Surrogate-model predictions

Q: What does ML-predicted r2SCAN meta-GGA give for Hf migration by the vacancy mechanism in SiC [P63mc] (4H, on Si's site, paired with a vacancy of Si, charge 0)?
A: The migration barrier is 5.41 eV.

Task: estimate the surrogate r2SCAN meta-GGA result for Ta_i diffusion in Al2O3 [R-3c] (corundum, triply positive).
Answer: migration barrier 3.45 eV